formula; space group; case; method; remark; result
MnRh5Pt6 (010); Immm, No. 71; -; ML-r2SCAN; -; E_vac − E_F 5.2 eV
Ta2ReTc (110); Fm-3m, No. 225; -; ML-r2SCAN; -; surface energy σ 3.3 J/m^2
orthorhombic K2SO4(001) on rhombohedral YOF(0001); -; -; ML-r2SCAN+rVV10; this method failed a lab check; work of separation W_sep 0.3 J/m^2
Ba2YTcO6; Fm-3m, No. 225; -; ML-r2SCAN; -; formation enthalpy -2.9 eV atom⁻¹
TcAs2; Im-3m, No. 229; -; ML-r2SCAN+rVV10; -; ħω_p 4.1 eV
tetragonal BaTiO3(110) on cubic SrS(100); -; -; ML-r2SCAN+rVV10; this method failed a lab check; work of separation W_sep 0.7 J/m^2
ZnGa2GeN4; Pmn21, No. 31; -; ML-r2SCAN; -; ε_s 10
β-Ga1.5Al0.5O3/β-In0.25Al0.75GaO3 heterostructure, pseudomorphic on β-AlGaO3(010); -; -; an ML model of a dielectric-dependent hybrid with spin–orbit coupling; this method failed a lab check; conduction band offset (β-Al0.75In0.25GaO3 relative to β-Al0.5Ga1.5O3) 0.0 eV
Sc(NO3)3; P21/c; (100) surface; ML-r2SCAN+rVV10; -; ionisation energy 8.4 eV
Zr2Ti2SeO; P4/nmm, No. 129; -; ML-r2SCAN; -; bulk resistivity at room temperature 43 μΩ cm
AlAs/Ge0.03125Si0.96875 heterostructure, pseudomorphic on In0.375Al0.625As(001); -; -; ML-HSE06 with spin–orbit coupling; this method failed a lab check; conduction band offset (Si0.96875Ge0.03125 relative to AlAs) -0.7 eV
crystalline PtHf on amorphous ZrO2; -; -; ML-r2SCAN; a learned potential made the glass; work of separation W_sep without relaxation 4.3 J/m^2
Sr2Rh2ZnGa; Cm, No. 8; -; ML-PBEsol; -; bulk resistivity at room temperature 29 μΩ cm
interface between Cr(110) and CaMoO4(001); -; -; ML-r2SCAN+rVV10; this method failed a lab check; work of separation W_sep 1.8 J/m^2
largely disordered MoTl on an a-ZrO2 substrate, with 4.5 O/nm² at the interface; -; -; ML-r2SCAN; a learned potential made the glass; work of separation W_sep without relaxation 2.1 J/m^2
Rb8Pa2Ta3Nb3O24; Im-3m, No. 229; -; ML-r2SCAN; -; effective mass of a hole (m*_h) 2.2 m_e
RbLi3Ag2SbAs; P21/c; (100) surface; ML-r2SCAN+rVV10; -; ionisation energy 2.4 eV
Sr2YGaO5 (100); P21/c, No. 14; -; ML-RPBE; -; RPBE adsorption energy of N 2.1 eV
GaP0.75As0.25/Zn0.75Mg0.25S0.375Se0.5625Te0.0625 heterostructure, pseudomorphic on GaAs(001); -; -; ML-HSE06 with spin–orbit coupling; this method failed a lab check; valence band offset (GaAs0.25P0.75 relative to Zn0.75Mg0.25S0.375Se0.5625Te0.0625) 0.8 eV
a-W69H31; -; -; ML-r2SCAN; "a learned potential made the glass; the modulus is about 15% above a fully relaxed glass's"; modulus of elasticity in tension 212 GPa
crystalline Y on an a-ZrO2 substrate; -; -; ML-r2SCAN; a learned potential made the glass; work of separation W_sep without relaxation 5.0 J/m^2
a-Ge39Sb18Si13Se30; -; -; ML-HSE06; a learned potential made the glass; estimated band gap (tail states excluded) 1.5 eV
LaCe3Y2N6 (131); C2/m, No. 12; -; ML-PBEsol; -; surface energy σ 0.9 J/m^2
crystalline Zr3TaN4 on an a-ZrO2 substrate; -; -; ML-r2SCAN; a learned potential made the glass; work of separation W_sep without relaxation 2.0 J/m^2
single-layer BiOCl/Ru(10-10); -; -; ML-r2SCAN+rVV10; -; ideal work of separation (unrelaxed) 0.7 J/m^2
Cs4HfIn3H3O10; Ibam; -; ML-r2SCAN+rVV10; -; bulk modulus B_0 58 GPa
Cs4Ce3YS8; R-3m; -; ML-HSEsol; -; estimated bandgap 2.7 eV
TiMo4 (02-21); P321, No. 150; -; ML-r2SCAN; -; surface energy σ 3.1 J/m^2
CrGa3; Pm-3m; (310) surface; ML-r2SCAN; -; surface energy σ 0.8 J/m^2
In0.125Ga0.875Sb/Zn0.25Mg0.75Se on GaAs(110); -; -; ML-HSE06 with spin–orbit coupling; this method failed a lab check; valence band offset (In0.125Ga0.875Sb relative to Zn0.25Mg0.75Se) 2.5 eV
In4Bi3Rh8; C2/m, No. 12; -; ML-r2SCAN+rVV10; -; estimated bandgap 0.0 eV
calcium metasilicate (CaSiO3); P-1, No. 2; point defect Fe_i, growth conditions giving the lowest defect formation energy; ML-r2SCAN with HSE06 band edges; further charges may be stable; formation energy (E_F = E_g/2) 2.5 eV